Properties predicted by machine learning for materials that may not exist.

triclinic ScFeCl5 [No. 2] | ML-r2SCAN+U+rVV10 shifted to the HSE06 gap | ideal solar conversion efficiency of a 0.5 micron thick PV cell without phonon-assisted absorption 0.3 %
orthorhombic Ti2GeO5 [No. 62] | ML-r2SCAN+U shifted to the HSE06 gap | ideal solar conversion efficiency of a 0.5 micron thick PV cell without phonon-assisted absorption 2.3 %
C14H11LiO4 [P-1] | ML-r2SCAN+rVV10 shifted to the HSE06 gap | ideal solar conversion efficiency of a 0.5 micron thick PV cell without phonon-assisted absorption 0.2 %
monoclinic ordered Cs1.5Na0.5TlCl3 [No. 12] | ML-r2SCAN+rVV10 shifted to the HSE06 gap | ideal solar conversion efficiency of a 0.5 micron thick PV cell without phonon-assisted absorption 0.0 %
triclinic CuPO3F [No. 2] | ML-r2SCAN shifted to the HSE06 gap | ideal solar conversion efficiency of a 0.5 micron thick PV cell without phonon-assisted absorption 0.0 %
trigonal CaCdMnF6 [No. 149] | ML-r2SCAN+U shifted to the HSE06 gap | ideal solar conversion efficiency of a 0.5 micron thick PV cell without phonon-assisted absorption 0.1 %
monoclinic ZrPS4 [No. 8] | ML-r2SCAN shifted to the HSE06 gap | ideal solar conversion efficiency of a 0.5 micron thick PV cell without phonon-assisted absorption 12.2 %
CaYF5 [C2/c] | ML-r2SCAN shifted to the HSE06 gap | ideal solar conversion efficiency of a 0.5 micron thick PV cell without phonon-assisted absorption 0.0 %
orthorhombic (BF3)(PF3) [No. 33] | ML-r2SCAN+rVV10 shifted to the HSE06 gap | ideal solar conversion efficiency of a 0.5 micron thick PV cell without phonon-assisted absorption 0.0 %
triclinic NbV2F4 [No. 2] | ML-r2SCAN+U+rVV10 shifted to the HSE06 gap | ideal solar conversion efficiency of a 0.5 micron thick PV cell without phonon-assisted absorption 24.2 %
triclinic Au12H12Br3N2Te [No. 2] | ML-r2SCAN+rVV10 shifted to the HSE06 gap | ideal solar conversion efficiency of a 0.5 micron thick PV cell without phonon-assisted absorption 19.4 %
orthorhombic CaMn2F6 [No. 60] | ML-r2SCAN shifted to the HSE06 gap | ideal solar conversion efficiency of a 0.5 micron thick PV cell without phonon-assisted absorption 0.0 %
orthorhombic Na2LiAlAs2 [No. 72] | ML-r2SCAN+rVV10 shifted to the HSE06 gap | ideal solar conversion efficiency of a 0.5 micron thick PV cell without phonon-assisted absorption 12.5 %
Ca4TaNbAl2O12 [R3] | ML-r2SCAN shifted to the HSE06 gap | ideal solar conversion efficiency of a 0.5 micron thick PV cell without phonon-assisted absorption 0.0 %
monoclinic CeSO4Cl [No. 7] | ML-r2SCAN+U shifted to the HSE06 gap | ideal solar conversion efficiency of a 0.5 micron thick PV cell without phonon-assisted absorption 0.1 %
orthorhombic Y4AlSbS9 [No. 41] | ML-r2SCAN shifted to the HSE06 gap | ideal solar conversion efficiency of a 0.5 micron thick PV cell without phonon-assisted absorption 2.5 %
Cs2K2Zn2Cu2S5 [P-1] | ML-r2SCAN+rVV10 shifted to the HSE06 gap | ideal solar conversion efficiency of a 0.5 micron thick PV cell without phonon-assisted absorption 2.0 %
TmNiBi [F-43m] | ML-r2SCAN shifted to the HSE06 gap | ideal solar conversion efficiency of a 0.5 micron thick PV cell without phonon-assisted absorption 2.4 %
monoclinic K2CAsPO7 [No. 11] | ML-r2SCAN shifted to the HSE06 gap | ideal solar conversion efficiency of a 0.5 micron thick PV cell without phonon-assisted absorption 0.0 %
orthorhombic Ra2MoO5 [No. 33] | ML-r2SCAN shifted to the HSE06 gap | ideal solar conversion efficiency of a 0.5 micron thick PV cell without phonon-assisted absorption 0.1 %
CoPtGa2O6 [P-31m] | ML-r2SCAN+U shifted to the HSE06 gap | ideal solar conversion efficiency of a 0.5 micron thick PV cell without phonon-assisted absorption 1.6 %
Mg2CoNb2O8 [C2/c] | ML-r2SCAN+U shifted to the HSE06 gap | ideal solar conversion efficiency of a 0.5 micron thick PV cell without phonon-assisted absorption 0.2 %
orthorhombic Sr3GeS4 [No. 31] | ML-r2SCAN+rVV10 shifted to the HSE06 gap | ideal solar conversion efficiency of a 0.5 micron thick PV cell without phonon-assisted absorption 4.3 %
Na2AlScF8 [C2/c] | ML-r2SCAN+U shifted to the HSE06 gap | ideal solar conversion efficiency of a 0.5 micron thick PV cell without phonon-assisted absorption 0.0 %
triclinic SnV2Br6 [No. 2] | ML-r2SCAN+rVV10 shifted to the HSE06 gap | ideal solar conversion efficiency of a 0.5 micron thick PV cell without phonon-assisted absorption 4.9 %
rhombohedral RaAl2Bi2O7 [No. 155] | ML-r2SCAN shifted to the HSE06 gap | ideal solar conversion efficiency of a 0.5 micron thick PV cell without phonon-assisted absorption 0.0 %
tetragonal Sr2YbBiCl3 [No. 123] | ML-r2SCAN+rVV10 shifted to the HSE06 gap | ideal solar conversion efficiency of a 0.5 micron thick PV cell without phonon-assisted absorption 26.1 %
SnBrF [P21/m] | ML-r2SCAN+rVV10 shifted to the HSE06 gap | ideal solar conversion efficiency of a 0.5 micron thick PV cell without phonon-assisted absorption 0.8 %
orthorhombic CeB2O4F [No. 61] | ML-r2SCAN+U shifted to the HSE06 gap | ideal solar conversion efficiency of a 0.5 micron thick PV cell without phonon-assisted absorption 0.0 %
triclinic Rb3RhF7 [No. 1] | ML-r2SCAN+rVV10 shifted to the HSE06 gap | ideal solar conversion efficiency of a 0.5 micron thick PV cell without phonon-assisted absorption 5.2 %
orthorhombic Ca10Ti8In2Ge2O33 [No. 65] | ML-r2SCAN shifted to the HSE06 gap | ideal solar conversion efficiency of a 0.5 micron thick PV cell without phonon-assisted absorption 0.0 %
NiScGaF6 [P312] | ML-r2SCAN+U shifted to the HSE06 gap | ideal solar conversion efficiency of a 0.5 micron thick PV cell without phonon-assisted absorption 0.0 %